Approximate values from a learned model for materials that may not exist (not calculations):

CaGaTi(VO4)3 (space group P21, no. 4) by ML-r²SCAN+U → shear modulus 38.7 GPa